Estimated by a model fitted to DFT

Formula	Theory	Remark	Interfacial work of separation [J/m²]
I4/mmm Gd2BiO2(001)/Fd-3m HfW2(100) stack	ML-predicted r2SCAN+rVV10	-	3.4
P63/mmc Sc2O2S(0001) on P-3m1 MgI2(0001)	ML-predicted r2SCAN+rVV10	-	0.2
P6_3/mmc Mg(10-10)/Pnma CaSc2O4(100) stack	ML-predicted r2SCAN+rVV10	this method failed a lab check: work of separation	0.9
P6/mmm NbAu2(10-11) on P63/mmc Nb4AlC3(0001)	ML-predicted r2SCAN+rVV10	-	4.4
P213 CoSi(110) on I4/mmm MoSi2(101)	ML-predicted r2SCAN+rVV10	-	3.5
R-3m RbLaSe2(10-14)/Fm-3m SnTe(110) stack	ML-predicted r2SCAN+rVV10	-	0.5
I4/mcm Co2B(101) on R-3m SrNiF6(10-10)	ML-predicted r2SCAN+rVV10	this method failed a lab check: work of separation	1.6
P6_3/mmc Zr2InN(0001)/Pm-3m NbIr3(100) stack	ML-predicted r2SCAN+rVV10	-	6.3
Fm-3m SnF3(111)/P6_3/mmc LiO(0001) stack	ML-predicted r2SCAN+rVV10	-	1.1
P6_3/mcm Y5Si3(0001)/P-3m1 BaMg2Sb2(0001) stack	ML-predicted r2SCAN+rVV10	this method failed a lab check: work of separation	2.1
P6_3/mmc C(0001)/P2_1/c As2S3(010) stack	ML-predicted r2SCAN+rVV10	this method failed a lab check: work of separation	0.2
P6/mmm NbAu2(10-10)/Fm-3m Li3Sb(111) stack	ML-predicted r2SCAN+rVV10	this method failed a lab check: work of separation	1.9